# Surrogate-model predictions for possibly hypothetical materials

Calculations on MgAg on ZnSe(110) with ML-r2SCAN meta-GGA yield an interface energy of -0.2 J/m². With ML-r2SCAN meta-GGA, we obtain for LaS on 3C-SiC(001) an interface energy of 1.9 J/m².